Surrogate-model predictions for real and hypothetical materials

Calculations on the TaPd$_{2}$/4H-SiC(0001) metal-semiconductor junction with ML-r2SCAN yield an interface energy per unit area of 1.54 J/m2.
With ML-r2SCAN, we obtain for the Y/ZnO(0001) metal-semiconductor junction an interface energy per unit area of -7.10 J/m2.
Calculations on the CuTe/AlN(0001) metal-semiconductor junction with ML-r2SCAN yield an interface energy per unit area of 1.95 J/m2.
Calculations on the ScCu$_{2}$Ga/Si(110) metal-semiconductor junction with ML-r2SCAN yield an interface energy per unit area of 0.35 J/m2.